Machine-learning estimates, not calculations

Interstitial Co beside a La_Hf substitution in HfSiO4 [I41/amd] was studied in surrogate HSE06, where its equilibrium binding energy at mid-gap equals 0.6 eV.
Within estimated HSE06, interstitial O directly beside the Si-on-Al substitution in wurtzite AlN [P63mc] is found to have a fixed-charge binding energy (q = -1) of 1.12 eV.
Sn in place of one Ga atom beside a La_Ga substitution in wurtzite GaN [P63mc] was studied in ML-estimated HSE06, where its binding energy (attraction positive) for La_Ga(0) + Sn_Ga(+1) → La_Ga–Sn_Ga(+1) equals 0 eV.
Ni at an interstitial site paired with Re on the Zr sublattice at nearest-neighbour distance in monoclinic ZrO2 was studied in estimated HSE06, where its defect-pair binding energy for Re_Zr(-1) + Ni_i(0) → Re_Zr–Ni_i(-1) equals 0.79 eV.
Within estimated r2SCAN, Sb_int^+3 in MgO (rock-salt) is found to have a migration barrier of 2.17 eV.
Within surrogate HSE06, a single Li interstitial paired with an empty Al lattice site at nearest-neighbour distance in α-Al2O3 [R-3c] is found to have a fixed-charge binding energy (q = +1) of 1.7 eV.
Within ML-estimated HSE06, a P_Si substitution next to S replacing an O atom in α-quartz SiO2 [P3221] (remark: shallow levels aren't counted) is found to have a +1/-1 ionization level above the VBM of 5.55 eV.
N hopping via vacancies in SiC [F-43m] (3C, on Si's site, paired with a vacancy of Si, charge +1) was studied in ML-HSE06, where its migration energy equals 7.65 eV.